a-Te65As14Ga11Si10 / ML-r2SCAN+rVV10 (remark: a learned potential made the glass) / energy of formation: -0.03 eV per atom
a-Se82In13As5 / ML-r2SCAN+rVV10 (remark: a learned potential made the glass) / energy of formation: -0.12 eV per atom
a-Sc91N5B4 (ρ = 3.233 g/cm³) / ML-r2SCAN+rVV10 (remark: a learned potential made the glass) / energy of formation: 0.08 eV per atom
a-Te56As18In14Ge12 / ML-r2SCAN+rVV10 (remark: a learned potential made the glass) / energy of formation: -0.05 eV per atom
a-Si0.95Hf0.05O1.61N0.26 / ML-r2SCAN+rVV10 (remark: a learned potential made the glass) / energy of formation: -2.67 eV per atom
Co51Cu34Ta15 amorphous alloy / ML-r2SCAN (remark: a learned potential made the glass) / energy of formation: 0.12 eV per atom
a-SiO2-La2O3-TiO2 (molar ratio 56.1:27.4:16.6) / ML-r2SCAN+rVV10 (remark: a learned potential made the glass) / energy of formation: -3.41 eV per atom
amorphous Zr87Ti13 oxide / ML-r2SCAN+rVV10 (remark: a learned potential made the glass) / energy of formation: -3.63 eV per atom
a-Sn43Ge34S12Te11 / ML-r2SCAN+rVV10 (remark: a learned potential made the glass) / energy of formation: 0.04 eV per atom
a-Al2O3-ZnO (molar ratio 37.9:62.1) / ML-r2SCAN+rVV10 (remark: a learned potential made the glass) / energy of formation: -2.57 eV per atom
Mo52La17Au16Cu15 amorphous alloy / ML-r2SCAN (remark: a learned potential made the glass) / energy of formation: 0.17 eV per atom
amorphous Zn38C34Sn28 oxide / ML-r2SCAN+rVV10 (remark: a learned potential made the glass) / energy of formation: -1.86 eV per atom
a-Bi2O3-Lu2O3-ZrO2 (molar ratio 44.9:42.1:13.1) / ML-r2SCAN+rVV10 (remark: a learned potential made the glass) / energy of formation: -2.56 eV per atom
a-C35Si65 (ρ = 2.686 g/cm³) / ML-r2SCAN+rVV10 (remark: a learned potential made the glass) / energy of formation: 0.21 eV per atom
a-Y0.93Si0.07O0.88N0.43 / ML-r2SCAN+rVV10 (remark: a learned potential made the glass) / energy of formation: -3.02 eV per atom
a-GeO2-Nb2O5 (molar ratio 81.7:18.3) / ML-r2SCAN+rVV10 (remark: a learned potential made the glass) / energy of formation: -2.10 eV per atom